Estimated by a model fitted to DFT

The nearest-neighbour pair of Ag occupying one In site and a single N interstitial in zinc-blende InP was studied in estimated HSE06, where its binding energy (Fermi level at the conduction band's bottom) equals -0.09 eV. Within ML-HSE06, the B_Hf-In_Hf pair in monoclinic HfO2 (remark: shallow levels aren't counted) is found to have a CBM-referenced depth of ε(+1/0) of 5.06 eV. Al on Hf's site next to Ge on Hf's site in hafnon, HfSiO4 was studied in surrogate HSE06 (remark: shallow levels aren't counted), where its location of ε(0/-1) above the valence band edge equals 0.91 eV. A single Li interstitial and a vacancy left by a missing B atom side by side in zinc-blende BAs was studied in ML-estimated HSE06 (remark: shallow levels aren't counted), where its +1/0 level relative to the VBM equals 0.03 eV.